1. lanthanum sesquioxide (Ia-3): ML-DFT-HSE06 optical dielectric constant 3.74
2. PbS3 (P21/m): ML-DFT-HSE06 optical dielectric constant 10.6
3. Al2Ge2O7 (P21/c): ML-DFT-HSE06 optical dielectric constant 2.94
4. F6 Fe1 K1 Li1 Tl1 (F-43m): ML-DFT-r2SCAN optical dielectric constant 2.81
5. Al2 Hg1 O4 (Ama2): ML-DFT-r2SCAN optical dielectric constant 3.43
6. BaSb2O(P4O13)(P2O7) (C2/m): ML-DFT-r2SCAN electronic contribution to the dielectric constant from r2SCAN 2.61
7. strontium sulphate (P6<sub>2</sub>22): ML-DFT-HSE06 optical dielectric constant 2.29
8. Al3 O12 Rh3 Y2 (P2<sub>1</sub>/m): ML-r2SCANh optical dielectric constant 4.72
9. As1 N1 O1 Th2 (P3m1): ML-DFT-HSE06 optical dielectric constant 8.6
10. Ba1 Ca1 O5 Te1 (Pnma): ML-DFT-r2SCAN optical dielectric constant 3.51
11. scandium oxysulphide (I4/mmm): ML-DFT-HSE06 optical dielectric constant 5.68
12. ordered Ba<sub>0.5</sub>Ca<sub>3.5</sub>TiGe<sub>3</sub>O<sub>12</sub> (I-4): ML-r2SCAN0 optical dielectric constant 3.32
13. SnP2N4 (R-3m): ML-DFT-r2SCAN electronic contribution to the dielectric constant from r2SCAN 5.73
14. Ga6 O21 P3 Ru1 Ta2 (Cm): ML-r2SCAN+U and HSE06 optical dielectric constant 3.52
15. Be2 Mg1 Se3 (Imm2): ML-DFT-HSE06 optical dielectric constant 5.11
16. Li3 Na1 O4 Te1 (P2<sub>1</sub>/m): ML-DFT-HSE06 optical dielectric constant 2.89
17. Ba1 Cr2 O8 Zn1 (P-3m1): ML-DFT-HSE06 optical dielectric constant 3.43
18. CaAlV2O6 (P1): ML-r2SCAN+U and HSE06 optical dielectric constant 4.77
19. Cl10 Cs1 In3 Tl1 (Pmc2<sub>1</sub>): ML-DFT-HSE06 optical dielectric constant 3.25
20. BaLaCsSe3 (Pnma): ML-DFT-HSE06 optical dielectric constant 4.74
21. double perovskite Ca<sub>2</sub>LaNbO<sub>6</sub>: ML-r2SCAN and HSE06 optical dielectric constant 4.09
22. Ca2 Mg1 P2 (Ibam): ML-DFT-HSE06 optical dielectric constant 7.00
23. Ca3Fe2Ge3O12 (Fdd2): ML-HSE06, on the structure from r2SCAN+U optical dielectric constant 3.57
24. Ca5 F6 Mg1 O6 W1 (P-1): ML-HSE06, on the structure from r2SCAN ε<sub>∞</sub> (HSE06) 2.85
25. K2 Pd3 Pt1 Se6 (R-3m): ML-r2SCAN and r2SCAN+rVV10 optical dielectric constant 9.5
26. Hg1 I2 O2 Pb2 (C2/m): ML-DFT-r2SCAN electronic contribution to the dielectric constant from r2SCAN 6.14
27. monoclinic gadolinium orthosilicate: ML-DFT-HSE06 optical dielectric constant 3.50
28. ordered ZnSe<sub>0.5</sub>S<sub>0.5</sub> (P-1): ML-DFT-HSE06 optical dielectric constant 5.61
29. LiSr2IO6 (Fm-3m): ML-r2SCANh optical dielectric constant 3.26
30. ordered Ga<sub>0.5</sub>In<sub>0.5</sub>VO<sub>4</sub> (I-4m2): ML-DFT-HSE06 optical dielectric constant 4.31
31. C2 Mg1 O6 Sr1 (Pmc2<sub>1</sub>): ML-DFT-HSE06 optical dielectric constant 2.56
32. SrY2O4 (Fd-3m): ML-DFT-HSE06 optical dielectric constant 3.32